Approximate values: calculated results with some random noise added.

What does approximate hybrid DFT (HSE06) give for the association energy for neutral defects (positive means attraction) of the Nb–Cl complex (Nb(W)–Cl(S)) in tungstenite (WS2) (#194)? 2.5 eV.
For the association energy for neutral defects (positive means attraction) of the vacancy–Sb complex (v(Ge)–Sb(Si)) in zinc blende SiGe (modeled as an ordered alloy) (remark: Sb_Si–v_Ge(0) can rearrange into a lower defect; Sb_Si–v_Ge can rearrange into a lower defect; v_Ge(0) can rearrange into a lower defect), approximate hybrid DFT (HSE06) yields 1.64 eV.
Question: For the F–As complex (F(N)–As(N)) in α-GaN, what is the association energy for neutral defects (positive means attraction) in approximate hybrid DFT (HSE06)? Answer: 1.34 eV.
With the approximate hybrid DFT (HSE06) functional, the association energy for neutral defects (positive means attraction) for Al on Y's site next to N on O's site in cubic Y2O3 (Ia-3) works out to 0.89 eV.
Approximate hybrid DFT (HSE06) | the N–C complex (N(C)–C(Si)) in 4H-SiC | association energy for neutral defects (positive means attraction) | about 1.2 eV
Density functional theory with approximate hybrid DFT (HSE06) puts the association energy for neutral defects (positive means attraction) for the H–Sn complex (H(i)–Sn(Ga)) in InGaZnO4 (#10, modeled as an ordered alloy) at -0.33 eV.
Within approximate hybrid DFT (HSE06), the association energy for neutral defects (positive means attraction) for the Si–Al complex (Si(Ge)–Al(Ge)) in alpha-quartz GeO2 (#152) comes to 0.38 eV.
For the O–O complex (O(As)–O(As)) in zinc blende AlAs (remark: the host may rearrange around O_As–O_As(0)), the approximate hybrid DFT (HSE06) association energy for neutral defects (positive means attraction) is 1.32 eV.
The approximate hybrid DFT (HSE06) association energy for neutral defects (positive means attraction) for the Li–B complex (Li(i)–B(Ga)) in wurtzite GaN is 0.5 eV.
Method: approximate hybrid DFT (HSE06); property: association energy for neutral defects (positive means attraction); structure: the vacancy–N complex (v(O)–N(O)) in θ-Al2O3; value: 1.8 eV.
Method: approximate hybrid DFT (HSE06); property: association energy for neutral defects (positive means attraction); structure: the Si–S complex (Si(Ga)–S(As)) in CuAu-type InGaAs2 (modeled as an ordered alloy); value: 0.0 eV.
For a system consisting of the P–N complex (P(Si)–N(C)) in zinc blende SiC, the approximate hybrid DFT (HSE06) association energy for neutral defects (positive means attraction) is about -0.2 eV.
The association energy for neutral defects (positive means attraction) for Al on Zr's site next to Al on Zr's site in HfZrO4 (Pc, an ordered alloy) (remark: the host may rearrange around Al_Zr–Al_Zr(0)), according to approximate hybrid DFT (HSE06), is 1.6 eV.
In the approximate hybrid DFT (HSE06) description of the P–P complex (P(Si)–P(Si)) in HfSiO4 (#141), the association energy for neutral defects (positive means attraction) is about 2.7 eV.
The entry for the Y–La complex (Y(Al)–La(Al)) in α-Al2O3 records the approximate hybrid DFT (HSE06) association energy for neutral defects (positive means attraction) as about 0.20 eV.
